These calculated values have been blurred a little, so none is exact.

Based on approximate HSE06, the energy of segregation from the silicon interior to the interface for the Ge/Si(001) heterojunction with Sb on an interfacial Ge or Si site (1.69×10¹⁴ per cm²) is estimated at about 0.09 eV.
Our approximate r2SCAN+rVV10 with HSE06 band edges estimate of the Φ_Bp for P63/mmc C(0001) on R-3 CaPtF6(01-12) (remark: this method failed a lab check: a barrier's change between two metals on one substrate) is about 3.81 eV.
With approximate HSE06 with spin–orbit coupling, the conduction band offset of Hg0.125Zn0.875S with respect to ZnSe for ZnSe/Hg0.125Zn0.875S on ZnSe(001) is about -0.3 eV.
The migration barrier within the (0 0 1) plane obtained with approximate r2SCAN for C migration by the vacancy mechanism in BeO (P63mc, wurtzite, on O's site, paired with a vacancy of O, charge -2) (remark: At the highest saddle the closed shell isn't the lowest electronic state) is 5.62 eV.
Method: approximate r2SCAN; property: minimum computed energy of the pair at 4.34 Å relative to the pair at its shortest separation (total charge -2); structure: N on O's site next to N on O's site in cubic Sc2O3 (Ia-3); value: 0.12 eV.
At the approximate PBE0 level, the ε(0/+) − E_v for Li on Ga's site next to Li on Ga's site in beta-Ga2O3 (C2/m) (remark: the host may rearrange around Li_Ga–Li_Ga(+1)) is 2.0 eV.
Q: What is the approximate HSE06 pair binding energy for Fermi level at the conduction band minimum (energy cost of separating the pair) for the (Te_As + N_As) complex in zinc-blende GaAs (F-43m, no. 216)? A: about -0.1 eV.
Entry for the (Sn_Si + Mg_Si) complex in α-quartz SiO2 (remark: the host may rearrange around Mg_Si–Sn_Si(0)): approximate HSE06 E_c − ε(-/0) = about 4.34 eV.
Note that the approximate r2SCAN+rVV10 work of interfacial separation per unit area for a film of Re(0001) on berlinite-structured AlPO4(10−12) (remark: this method failed a lab check: a work of adhesion's change between two substrates) is about 1.56 J/m².
For the pair binding energy for (Mg_Si-Si_N)^0 formed from Mg_Si^- + Si_N^+ (energy cost of separating the pair) of Mg on Si's site next to Si on N's site in beta-Si3N4 (P63/m), approximate PBE0 yields 3.0 eV.
For the upper-bound migration barrier for 2D percolation within the (2 0 -1) plane for C migration by the interstitial mechanism in Ga2O3 (C2/m, β-phase, charge 0), the approximate r2SCAN value is 2.60 eV.
We consider Bi in place of Ge or Si at the interface of Si0.5Ge0.5 on Si(111) (1.95×10¹⁴ per cm²) (remark: the alloy is an ordered stand-in), for which the approximate r2SCAN energy change on moving the impurity from the main interface site to the Ge site in the bulk of Si0.5Ge0.5 is 0.08 eV.
Approximate HSE06 predicts the E_seg (relative to bulk In0.5Ga0.5As) for the In0.5Al0.5As/In0.5Ga0.5As(001) heterostructure with an interfacial As atom replaced by Sb (1.44×10¹⁴ per cm²) to be -0.02 eV.
Result for the point defect V_O in A-type La2O3, approximate PBE0 level, ε(2-/0) − E_v: 5.2 eV.
In the case of I41/a AgTcO4(001) on I-42m Cu2ZnGeS4(001), the interface separation energy from approximate r2SCAN+rVV10 is 0.8 J/m².
